{"compound": "CaF2", "space_group": "Fm-3m", "method": "ML-r²SCAN", "vibrational free energy (200 K) [meV/atom]": 37}
{"compound": "Ti2MgC", "space_group": "P63/mmc", "method": "ML-r²SCAN", "vibrational free energy (200 K) [meV/atom]": 50}
{"compound": "Ba6Y4P15S3O2", "space_group": "P31m", "method": "ML-r²SCAN+rVV10", "vibrational free energy (200 K) [meV/atom]": 20}
{"compound": "KAuBr2", "space_group": "Fddd", "method": "ML-r²SCAN+rVV10", "vibrational free energy (200 K) [meV/atom]": -30}
{"compound": "Zn3Ag4Au2O12", "space_group": "P21", "method": "ML-r²SCAN", "vibrational free energy (200 K) [meV/atom]": 47}
{"compound": "MgMnPb2O6", "space_group": "C2/c", "method": "ML-r²SCAN+U", "vibrational free energy (200 K) [meV/atom]": 46}
{"compound": "Be3P2", "space_group": "P42/nmc", "method": "ML-r²SCAN", "vibrational free energy (200 K) [meV/atom]": 66}
{"compound": "CeAl2Cu2Sb7S6O12", "space_group": "R3", "method": "ML-r²SCAN+rVV10", "vibrational free energy (200 K) [meV/atom]": 35}
{"compound": "K2MgSiSe4", "space_group": "I-42m", "method": "ML-r²SCAN+rVV10", "vibrational free energy (200 K) [meV/atom]": 4}
{"compound": "CaAc2NbO6", "space_group": "P1", "method": "ML-r²SCAN+U", "vibrational free energy (200 K) [meV/atom]": 37}
{"compound": "CsBe4As3", "space_group": "P4/mmm", "method": "ML-r²SCAN", "vibrational free energy (200 K) [meV/atom]": 33}
{"compound": "La5P3", "space_group": "P63/mcm", "method": "ML-r²SCAN+rVV10", "vibrational free energy (200 K) [meV/atom]": -6}